melt-quenched amorphous silicon lanthanum titanium oxynitride (Si0.74La0.17Ti0.09O1.393N0.348) | ML-r²SCAN (remark: a learned potential made the glass) | predicted bandgap with tail states 2.52 eV
melt-quenched amorphous S0.45Ge0.27Si0.18As0.1 | ML-HSE06 (remark: a learned potential made the glass) | predicted band gap (tail states excluded) 2.22 eV
melt-quenched amorphous germanium lanthanum oxynitride (Ge0.58La0.42O1.28N0.34) | ML-r²SCAN (remark: a learned potential made the glass) | predicted bandgap with tail states 3.12 eV
melt-quenched amorphous Si0.51Al0.36Y0.13O1.76 | ML-HSE06 (remark: a learned potential made the glass) | predicted bandgap with tail states 5.74 eV
amorphous Si92Ti8 oxynitride with 23% N | ML-r²SCAN (remark: a learned potential made the glass) | predicted bandgap with tail states 2.25 eV
melt-quenched amorphous Se0.58Sb0.36Ga0.06 | ML-HSE06 (remark: a learned potential made the glass) | predicted band gap (tail states excluded) 1.87 eV
melt-quenched amorphous Se0.47Ge0.31Sb0.22 | ML-HSE06 (remark: a learned potential made the glass) | predicted band gap (tail states excluded) 1.61 eV
melt-quenched amorphous Si0.81Sc0.19Ox | ML-r²SCAN (remark: a learned potential made the glass) | predicted bandgap with tail states 4.50 eV
amorphous As35Ge18Sb6Ga30Se11 | ML-HSE06 (remark: a learned potential made the glass) | predicted band gap (tail states excluded) 1.75 eV
melt-quenched amorphous As0.62Te0.22Ga0.16 | ML-HSE06 (remark: a learned potential made the glass) | predicted band gap (tail states excluded) 1.54 eV
melt-quenched amorphous Sc0.4Si0.34Ta0.26O1.93 | ML-HSE06 (remark: a learned potential made the glass) | predicted bandgap with tail states 5.16 eV
amorphous Ge19Si20S61 | ML-HSE06 (remark: a learned potential made the glass) | predicted band gap (tail states excluded) 3.05 eV
melt-quenched amorphous Se0.64Si0.2Sb0.16 | ML-r2SCAN+D3 (remark: a learned potential made the glass) | predicted band gap (tail states excluded) 2.01 eV
melt-quenched amorphous Si0.88Y0.08Al0.04Ox | ML-HSE06 (remark: a learned potential made the glass) | predicted bandgap with tail states 6.15 eV
melt-quenched amorphous Al0.51Ta0.31Si0.18O1.9 | ML-r²SCAN (remark: a learned potential made the glass) | predicted bandgap with tail states 3.83 eV
amorphous Si63Mg34Al3 oxide | ML-r²SCAN (remark: a learned potential made the glass) | predicted bandgap with tail states 4.36 eV
amorphous As15Sb8Te46Se31 | ML-r2SCAN+D3 (remark: a learned potential made the glass) | predicted band gap (tail states excluded) 1.06 eV
melt-quenched amorphous Si0.37S0.32Sb0.22As0.09 | ML-HSE06 (remark: a learned potential made the glass) | predicted band gap (tail states excluded) 1.88 eV
melt-quenched amorphous La0.48Al0.42Si0.1O1.55 | ML-r²SCAN (remark: a learned potential made the glass) | predicted bandgap with tail states 4.18 eV
melt-quenched amorphous silicon tantalum yttrium oxynitride (Si0.58Ta0.31Y0.11O1.917N0.122) | ML-r²SCAN (remark: a learned potential made the glass) | predicted bandgap with tail states 3.44 eV
amorphous Si45Ta39Ti16 oxynitride with 23% N | ML-r²SCAN (remark: a learned potential made the glass) | predicted bandgap with tail states 2.36 eV
amorphous Mg49Si43La8 oxynitride with 39% N | ML-HSE06 (remark: a learned potential made the glass) | predicted bandgap with tail states 3.97 eV
amorphous Si50Ti48Sc2 oxynitride with 6% N | ML-HSE06 (remark: a learned potential made the glass) | predicted bandgap with tail states 3.78 eV
melt-quenched amorphous Te0.91Ga0.05As0.02S0.02 | ML-r2SCAN+D3 (remark: a learned potential made the glass) | predicted band gap (tail states excluded) 0.85 eV
melt-quenched amorphous silicon magnesium oxynitride (Si0.79Mg0.21O1.347N0.296) | ML-HSE06 (remark: a learned potential made the glass) | predicted bandgap with tail states 4.71 eV
melt-quenched amorphous S0.39Ge0.3Te0.23Ga0.08 | ML-HSE06 (remark: a learned potential made the glass) | predicted band gap (tail states excluded) 1.82 eV
melt-quenched amorphous silicon aluminum titanium oxynitride (Si0.58Al0.27Ti0.15O1.093N0.514) | ML-r²SCAN (remark: a learned potential made the glass) | predicted bandgap with tail states 2.04 eV
melt-quenched amorphous silicon scandium oxynitride (Si0.85Sc0.15O1.65N0.183) | ML-r²SCAN (remark: a learned potential made the glass) | predicted bandgap with tail states 3.74 eV
melt-quenched amorphous Al0.95Ti0.05Ox | ML-HSE06 (remark: a learned potential made the glass) | predicted bandgap with tail states 4.61 eV
amorphous Si42Mg33Sr25 oxynitride with 21% N | ML-HSE06 (remark: a learned potential made the glass) | predicted bandgap with tail states 4.00 eV
amorphous Si50Ti44La6 oxynitride with 14% N | ML-r²SCAN (remark: a learned potential made the glass) | predicted bandgap with tail states 2.34 eV
melt-quenched amorphous silicon aluminum scandium oxynitride (Si0.76Al0.13Sc0.11O1.561N0.213) | ML-r²SCAN (remark: a learned potential made the glass) | predicted bandgap with tail states 3.66 eV